Surrogate-model predictions

Formula, Space group, System, Functional, Result
polar orthorhombic HfO2, Pca21, Na_i-O_i complex, ML-estimated HSE06, binding energy associated with Na_i(+1) + O_i(-2) → Na_i–O_i(-1) 0.75 eV
ZrO2, P42/nmc, "platinum migration by the interstitial mechanism, tetragonal, charge +2", ML-estimated r2SCAN, long-range migration barrier 2.26 eV
CaF2, Fm-3m, "0 state of Si_int, fluorite-type", ML-HSE06, migration barrier 0.85 eV
BeO, -, "Br in interstitial configuration carrying total charge -1, wurtzite", ML-r2SCAN, diffusion barrier 1.82 eV